ML estimates for real and hypothetical materials

Na3MgMn2C6 in P1 / ML-r2SCAN+U / energy of the next same-spin conduction band above the lowest conduction band: 0.29 eV
RuTa2O6 in P42/mnm / ML-r2SCAN+U / energy of the next same-spin conduction band above the lowest conduction band: 0.03 eV